Estimated by a model fitted to DFT

## wurtzite BeO (space group P63mc), Ge occupying one Be site next to Si substituting for Be
ML-estimated HSE06 results
remark: shallow levels aren't counted
transition level above valence band (+4/+2): 3.64 eV